formula; space group; case; theory; result
triclinic Hf3WN6; P1; T/K = 300; ML-r2SCAN; lattice thermal conductivity κ_pure of isotopically pure material 8 W/(m K)
orthorhombic Cs2BaCd2Te4; Pnma; temperature: 300; ML-r2SCAN+rVV10; direction-averaged phonon thermal conductivity of the isotopically pure crystal at room temperature from the Boltzmann transport equation with r2SCAN 0.4 W/(m K)
trigonal Sr3ScAs3; P-3m1; temperature: 300; ML-r2SCAN+rVV10; direction-averaged phonon thermal conductivity of the isotopically pure crystal at room temperature from the Boltzmann transport equation with r2SCAN 1.8 W/(m K)
rhombohedral Mg3In2S6; R3; T/K = 300; ML-r2SCAN+rVV10; lattice thermal conductivity κ_pure of isotopically pure material 5 W/(m K)
Cs2InSb2; Cmcm; temperature: 300; ML-r2SCAN+rVV10; direction-averaged phonon thermal conductivity of the isotopically pure crystal at room temperature from the Boltzmann transport equation with r2SCAN 0.30 W/(m K)
monoclinic CaW2O6; C2/m; T/K = 300; ML-r2SCAN+U; lattice thermal conductivity κ_pure of isotopically pure material 6 W/(m K)
Na4CdO3; P21/c; at 300 K; ML-r2SCAN; lattice thermal conductivity κ_pure of isotopically pure material 2.0 W/(m K)
tetragonal CaMn2F6; I4/mmm; T/K = 300; ML-r2SCAN+U; lattice thermal conductivity κ_pure of isotopically pure material 4 W/(m K)
monoclinic SrCrO2F2; Pm; T/K = 300; ML-r2SCAN+U; lattice thermal conductivity κ_pure of isotopically pure material 2.6 W/(m K)
hexagonal Rh2(TeO3)3; P6_3/m; T/K = 300; ML-r2SCAN; lattice thermal conductivity κ_pure of isotopically pure material 5 W/(m K)
tetragonal Zn2SnSiAs4; I-4; -; ML-r2SCAN; direction-averaged phonon thermal conductivity of the isotopically pure crystal at room temperature from the Boltzmann transport equation with r2SCAN 16 W/(m K)
CdCr2S4; P1; at 300 K; ML-r2SCAN; lattice thermal conductivity κ_pure of isotopically pure material 7 W/(m K)
orthorhombic ZnCd3Fe8Te16; Pmn2_1; -; ML-r2SCAN+rVV10; direction-averaged phonon thermal conductivity of the isotopically pure crystal at room temperature from the Boltzmann transport equation with r2SCAN 1.7 W/(m K)
tetragonal Ag2MgGeTe4; I-4; -; ML-r2SCAN; direction-averaged phonon thermal conductivity of the isotopically pure crystal at room temperature from the Boltzmann transport equation with r2SCAN 1.0 W/(m K)
Ac2YMgAgTe6; P-1; at 300 K; ML-r2SCAN+rVV10; lattice thermal conductivity κ_pure of isotopically pure material 0.7 W/(m K)
orthorhombic LiCa(CO3)(OH); Pmn2_1; T/K = 300; ML-r2SCAN; lattice thermal conductivity κ_pure of isotopically pure material 3.1 W/(m K)
monoclinic K2PdO3; C2/m; T/K = 300; ML-r2SCAN; lattice thermal conductivity κ_pure of isotopically pure material 7 W/(m K)
NaLaO2; I-42d; at 300 K; ML-r2SCAN; lattice thermal conductivity κ_pure of isotopically pure material 5 W/(m K)
Al4GeSiAs4; R3m; temperature: 300; ML-r2SCAN; direction-averaged phonon thermal conductivity of the isotopically pure crystal at room temperature from the Boltzmann transport equation with r2SCAN 86 W/(m K)
orthorhombic Cs3TaTe2S2; Pnma; T/K = 300; ML-r2SCAN+rVV10; lattice thermal conductivity κ_pure of isotopically pure material 0.28 W/(m K)
monoclinic Mn3VPt4O13; P2_1/m; T/K = 300; ML-r2SCAN+U; lattice thermal conductivity κ_pure of isotopically pure material 10 W/(m K)
CdAu2SnS4; P-42c; -; ML-r2SCAN; direction-averaged phonon thermal conductivity of the isotopically pure crystal at room temperature from the Boltzmann transport equation with r2SCAN 1.5 W/(m K)
monoclinic ordered CdSe0.5S0.5; P2_1; T/K = 300; ML-r2SCAN; lattice thermal conductivity κ_pure of isotopically pure material 4 W/(m K)
tetragonal Zn2HfO4; P4_322; T/K = 300; ML-r2SCAN; lattice thermal conductivity κ_pure of isotopically pure material 5 W/(m K)